Estimates for ideal, clean interfaces

compound; functional; remark; work of separation [J/m²]
Sc(0001) on NaF(110) (rock salt structure); surrogate r²SCAN+rVV10; this method failed a lab check: a work of adhesion's change between two substrates; 0.99
orthorhombic Ir2Si(001) on orthorhombic SrSn(001); surrogate r²SCAN+rVV10; -; 2.06
Fm-3m Ca(111) on C2/m Y2Si2O7(010); surrogate r²SCAN+rVV10; this method failed a lab check: work of separation; 1.15
Ce(001)/rock salt-structured NbC(110); surrogate r²SCAN+rVV10; this method has passed no lab check, and failed one on pairs that react; 4.07
hexagonal Zr(0001) on cubic Li2Se(110); surrogate r²SCAN+rVV10; this method failed a lab check: work of separation; 1.21
P63/mmc NbSe2(0001) on Pm-3n Nb3Pt(100); surrogate r²SCAN+rVV10; -; 2.31
Im-3m K(100) on P213 PdGa(100); surrogate r²SCAN+rVV10; -; 1.12
Al3Sc(111)/TaN-terminated TaN(0001) (ε-TaN type); surrogate r²SCAN+rVV10; this method has passed no lab check, and failed one on pairs that react; 2.68
tetragonal Hf2Si(001) on cubic Na2Se(110); surrogate r²SCAN+rVV10; this method failed a lab check: work of separation; 1.36
I4/mmm In(110) on I4122 CdAs2(100); surrogate r²SCAN+rVV10; this method failed a lab check: work of separation; 0.95
rock-salt InTe(100) on cubic Ir(111); surrogate r²SCAN+rVV10; -; 2
P63/m Nb3S4(10-10) on I4/mcm SrS2(112); surrogate r²SCAN+rVV10; this method failed a lab check: work of separation; 1.32
hcp Os(0001) on β-PbF2(111); surrogate r²SCAN+rVV10; this method failed a lab check: work of separation; 0.93
rock-salt TbTe(100) on ferroelectric orthorhombic ZrO2(100); surrogate r²SCAN+rVV10; this method failed a lab check: work of separation; 1.06
cubic Ir(111) on cubic V3Sb(111); surrogate r²SCAN+rVV10; -; 5.39
hexagonal TiB2(0001) on cubic Co2MnSi(211); surrogate r²SCAN+rVV10; -; 4.88